Machine-learning estimates for materials that may not exist (not first-principles results).

With ML-r²SCAN with HSE06's shift, we obtain for amorphous Te0.5Ge0.39Ag0.11 (remark: a learned potential made the glass; this method failed a lab check) an estimated E_g (Tauc) of 0.28 eV. Calculations on amorphous Al55Si45 oxynitride with 16% N with ML-r²SCAN with HSE06's shift (remark: a learned potential made the glass; this method failed a lab check) yield an estimated E_g (Tauc) of 5.66 eV.